Estimates, from a fitted model

# ML-estimated formation enthalpy [eV/atom]
Al2SeO4 = -2.5
BMo$_3$ [Pm$\bar{3}$n] = -0.25
KNaGe2O5 = -2.1
SrCdO2 = -2.2
Lu$_6$HfTe$_{11}$ = -1.4
Pd$_3$Mo [Pnma] = -0.08
Zr$_9$Bi$_2$P$_6$O$_{12}$ = -2.6
Se$_{0.64}$Te$_{0.36}$ = -0.03
C$_3$ZnCl$_5$ = -0.45
Ba$_4$Al$_3$Er$_2$Cl$_{23}$ = -2.5
Er2HfPb = -0.48
RuS = -0.44
Sr$_6$V$_4$Si$_3$O$_{22}$ = -3.1
ErCd$_2$ = -0.37
K$_2$Cr$_2$AgIn$_5$S$_{12}$ = -0.9
KTaRhBrO$_7$ = -1.6